Neural-network predictions for materials that may not exist

amorphous Al₂O₃-ZrO₂-MgO (molar ratio 38.9:54.2:6.9) by ML-r2SCAN with HSE06's shift (remark: a learned potential made the glass; this method failed a lab check) -> predicted optical gap E_opt from Tauc extrapolation 5.45 eV
As₃Be₂Li₃Zn in Cmc2₁, orthorhombic by ML-r2SCAN+rVV10 -> heat of formation -0.56 eV atom⁻¹